Task: estimate the ML model of a dielectric-dependent hybrid+SOC result for the Ba₀.₅Pb₀.₅Hf₀.₂₅Ge₀.₇₅O₃/Pb₀.₅Ba₀.₅TiO₃ interface grown on SrTiO₃(001) (remark: this method failed a lab check).
Answer: barrier height for electrons going from the first layer to the second layer -0.4 eV

Q: What does an ML model of a dielectric-dependent hybrid+SOC give for SrZr0.75Sn0.25O3/LaScO3 on NdScO3(001) (remark: this method failed a lab check)?
A: The barrier height for electrons going from the first layer to the second layer is 0.5 eV.

Q: What does an ML model of a dielectric-dependent hybrid+SOC give for CaTiO3/La0.5Bi0.5ScO3 on BaHf0.5Sn0.5O3(001) (remark: this method failed a lab check)?
A: The barrier height for electrons going from the first layer to the second layer is 0.8 eV.

Task: estimate the ML model of a dielectric-dependent hybrid+SOC result for the NaNbO₃/KNb₀.₂₅Ta₀.₇₅O₃ interface grown on Ba₀.₅Pb₀.₅TiO₃(001) (remark: this method failed a lab check).
Answer: barrier height for electrons going from the first layer to the second layer 0.1 eV

Task: estimate the ML model of a dielectric-dependent hybrid+SOC result for the β-Al₀.₂₅In₀.₂₅Ga₁.₅O₃/β-Ga₀.₇₅Al₁.₂₅O₃ interface grown on β-Al₀.₅Ga₁.₅O₃(010) (remark: this method failed a lab check).
Answer: barrier height for electrons going from the first layer to the second layer 1.4 eV

Task: estimate the ML model of a dielectric-dependent hybrid+SOC result for La0.5Y0.5ScO3/Ba0.5Sr0.5TiO3 on La0.5Y0.5ScO3(001) (remark: this method failed a lab check).
Answer: barrier height for electrons going from the first layer to the second layer -2.7 eV

Q: What does an ML model of a dielectric-dependent hybrid+SOC give for SrTiO3/NaTaO3 on SrTiO3(001) (remark: this method failed a lab check)?
A: The barrier height for electrons going from the first layer to the second layer is 0.4 eV.

Q: What does an ML model of a dielectric-dependent hybrid+SOC give for the β-AlGaO₃/β-In₀.₂₅Al₀.₇₅GaO₃ interface grown on β-Al₀.₅Ga₁.₅O₃(010) (remark: this method failed a lab check)?
A: The barrier height for electrons going from the first layer to the second layer is -0.6 eV.

Q: What does an ML model of a dielectric-dependent hybrid+SOC give for the Pb₀.₅Sr₀.₅SnO₃/SrZrO₃ interface grown on KNbO₃(001) (remark: this method failed a lab check)?
A: The barrier height for electrons going from the first layer to the second layer is 1.5 eV.

Q: What does an ML model of a dielectric-dependent hybrid+SOC give for the LaLuO₃/LaScO₃ interface grown on PbSnO₃(001) (remark: this method failed a lab check)?
A: The barrier height for electrons going from the first layer to the second layer is -0.9 eV.

Task: estimate the ML model of a dielectric-dependent hybrid+SOC result for the β-Al₀.₇₅In₀.₅Ga₀.₇₅O₃/β-AlGa₀.₇₅In₀.₂₅O₃ interface grown on β-Al₁.₅In₀.₅O₃(001) (remark: this method failed a lab check).
Answer: barrier height for electrons going from the first layer to the second layer 0.5 eV

Q: What does an ML model of a dielectric-dependent hybrid+SOC give for the β-Ga₁.₅Al₀.₅O₃/β-AlGa₀.₅In₀.₅O₃ interface grown on β-Al₁.₂₅Ga₀.₇₅O₃(2̄01) (remark: this method failed a lab check)?
A: The barrier height for electrons going from the first layer to the second layer is -0.2 eV.

Task: estimate the ML model of a dielectric-dependent hybrid+SOC result for the LaScO₃/Ba₀.₅Sr₀.₅Hf₀.₂₅Sn₀.₇₅O₃ interface grown on LaGa₀.₂₅Sc₀.₇₅O₃(001) (remark: this method failed a lab check).
Answer: barrier height for electrons going from the first layer to the second layer -1.7 eV

Q: What does an ML model of a dielectric-dependent hybrid+SOC give for the AgNbO₃/LaScO₃ interface grown on Ba₀.₅Pb₀.₅TiO₃(001) (remark: this method failed a lab check)?
A: The barrier height for electrons going from the first layer to the second layer is 3.2 eV.

Task: estimate the ML model of a dielectric-dependent hybrid+SOC result for the NaSbO₃/SrGe₀.₅Sn₀.₅O₃ interface grown on BaTiO₃(001) (remark: this method failed a lab check).
Answer: barrier height for electrons going from the first layer to the second layer 0.8 eV

Q: What does an ML model of a dielectric-dependent hybrid+SOC give for the LaSc₀.₅Al₀.₅O₃/Na₀.₅K₀.₅NbO₃ interface grown on La₀.₅Bi₀.₅Al₀.₅Sc₀.₅O₃(001) (remark: this method failed a lab check)?
A: The barrier height for electrons going from the first layer to the second layer is -3.3 eV.

Task: estimate the ML model of a dielectric-dependent hybrid+SOC result for the SrSn₀.₂₅Zr₀.₇₅O₃/LaScO₃ interface grown on La₀.₅Bi₀.₅LuO₃(001) (remark: this method failed a lab check).
Answer: barrier height for electrons going from the first layer to the second layer 0.4 eV

Task: estimate the ML model of a dielectric-dependent hybrid+SOC result for the β-AlGa₀.₇₅In₀.₂₅O₃/β-Al₁.₂₅In₀.₂₅Ga₀.₅O₃ interface grown on β-Al₀.₇₅Ga₁.₂₅O₃(001) (remark: this method failed a lab check).
Answer: barrier height for electrons going from the first layer to the second layer 0.1 eV

Q: What does an ML model of a dielectric-dependent hybrid+SOC give for the BaTi₀.₂₅Hf₀.₇₅O₃/LaScO₃ interface grown on KNbO₃(001) (remark: this method failed a lab check)?
A: The barrier height for electrons going from the first layer to the second layer is 1.9 eV.

Task: estimate the ML model of a dielectric-dependent hybrid+SOC result for the BaTi₀.₇₅Sn₀.₂₅O₃/KSb₀.₂₅Ta₀.₇₅O₃ interface grown on BaTiO₃(001) (remark: this method failed a lab check).
Answer: barrier height for electrons going from the first layer to the second layer 0.3 eV

Task: estimate the ML model of a dielectric-dependent hybrid+SOC result for the Ba₀.₅Sr₀.₅Zr₀.₅Hf₀.₅O₃/CaHfO₃ interface grown on La₀.₅Bi₀.₅ScO₃(001) (remark: this method failed a lab check).
Answer: barrier height for electrons going from the first layer to the second layer 0.9 eV

Q: What does an ML model of a dielectric-dependent hybrid+SOC give for the PbTi₀.₂₅Zr₀.₇₅O₃/KSb₀.₅Ta₀.₅O₃ interface grown on PbZr₀.₅Sn₀.₅O₃(001) (remark: this method failed a lab check)?
A: The barrier height for electrons going from the first layer to the second layer is 0.0 eV.

Task: estimate the ML model of a dielectric-dependent hybrid+SOC result for BaTiO3/NaNb0.75Sb0.25O3 on NdScO3(001) (remark: this method failed a lab check).
Answer: barrier height for electrons going from the first layer to the second layer -0.1 eV

Task: estimate the ML model of a dielectric-dependent hybrid+SOC result for the PbHf₀.₇₅Zr₀.₂₅O₃/SrSnO₃ interface grown on LaLuO₃(001) (remark: this method failed a lab check).
Answer: barrier height for electrons going from the first layer to the second layer -0.8 eV